Compound	Symmetry	Theory	Bulk modulus [GPa]
YBa2Ga	Cmcm, orthorhombic	ML-DFT-r2SCAN	20